Compound & Space group & System & Theory & Remark & Result \\
\hline
amorphous Bi$_{4}$Si$_{29}$Te$_{67}$ & - & - & ML-r2SCAN+rVV10 & a learned potential made the glass & density 4.6 g/cm³ \\
NiZrO$_{3}$ (11$\bar{2}$0) & R3, rhombohedral & from the bulk band edges & ML-HSE06 & - & ionization energy 7.6 eV \\
Nd$_{2}$Ta$_{2}$O$_{7}$Br$_{2}$ & C2/m, monoclinic & - & ML-r2SCAN & without LO-TO splitting & highest zone-center phonon frequency 870 cm-1 \\
Bi3S4I & P4/mmm & - & ML-r2SCAN & - & mean electron effective mass 0.20 m_e \\
Pd$_{2}$Ga/SiGe(110) & - & - & ML-r2SCAN & - & interface energy 0.5 J/m² \\
Pt$_{3}$Si/ZnTe(110) & - & - & ML-r2SCAN with HSE06 band edges & this method failed a lab check & electron barrier 1.2 eV \\
amorphous SiO2/HfO2 with an oxide layer of 75% Tc and 25% La & - & - & ML-r2SCAN & a learned potential made the glass; this method failed a lab check; the HfO2 is largely crystalline & threshold shift -0.36 V \\
Si-terminated A15-structured Mo$_{3}$Si(110) covered by Ag(001) & - & - & ML-r2SCAN+rVV10 & this method failed a lab check & work of separation 2.2 J/m² \\
Ca$_{2}$ScHfO$_{6}$ (100) & P2$_{1}$/c, monoclinic & - & ML-r2SCAN & - & surface energy 1.0 J/m2 \\
BaGe6 on GaSb(110) & - & - & ML-r2SCAN with HSE06 band edges & this method failed a lab check & electron barrier 0.4 eV \\
InSe(0001) (P$\bar{6}$m2) covered by Pt(110) (Fm$\bar{3}$m) & - & - & ML-r2SCAN+rVV10 with HSE06 band edges & this method failed a lab check & electron barrier 0.1 eV \\
Ti4Pb2NO11F3 & P21 & - & ML-r2SCAN+rVV10 & - & mean electron effective mass 7 m_e \\
VNi$_{15}$Al$_{4}$ (101) & P4/mmm, tetragonal & - & ML-r2SCAN & - & work function 4.5 eV \\
amorphous (Y$_{2}$O$_{3}$)$_{0.55}$(HfO$_{2}$)$_{0.31}$(ZrO$_{2}$)$_{0.14}$ & - & - & ML-r2SCAN+rVV10 & a learned potential made the glass & Young's modulus 122 GPa \\
InAlAs (56.25% In)/HgMgS (43.75% Hg) interface on a (001) AlAs$_{0.625}$Sb$_{0.375}$ substrate & - & - & ML-HSE06 + SOC & this method failed a lab check & hole barrier from the first layer into the second 1.2 eV \\
P6/mmm YSi2(10-11) on Fm-3m Rb2O(111) & - & - & ML-r2SCAN+rVV10 with HSE06 band edges & this method failed a lab check & electron barrier 2.1 eV \\
monolayer BiOCl on TiN(110) & - & - & ML-r2SCAN+rVV10 & - & unrelaxed work of separation 1.5 J/m² \\
Zr$_{2}$AgSi (001) & I4/mcm, tetragonal & - & ML-PBEsol & - & work function 4.2 eV \\
silicon dioxide (110) & C222$_{1}$, orthorhombic & from the bulk band edges & ML-r2SCAN & - & ionization energy 9.6 eV \\
Ta$_{6}$Re$_{4}$Ni & I4/mmm, tetragonal & - & ML-r2SCAN & - & shear modulus 124 GPa \\
NaYS$_{2}$(0001) (R$\bar{3}$m) covered by LaSn$_{3}$(110) (Pm$\bar{3}$m) & - & - & ML-r2SCAN+rVV10 with HSE06 band edges & this method failed a lab check & electron barrier 0.5 eV \\
C14H18As2O & P-1 & - & ML-r2SCAN+rVV10 & - & hole mass 8 m_e \\
Ama2 Sr2GeSe4(010) on Immm CsS(011), fit 3 & - & - & ML-r2SCAN+rVV10 with HSE06 band edges & - & valence offset (film less substrate) -0.4 eV \\
calcium metaantimonate (0001) & P$\bar{3}$1m, trigonal & - & ML-r2SCAN & - & surface energy 1.0 J/m2 \\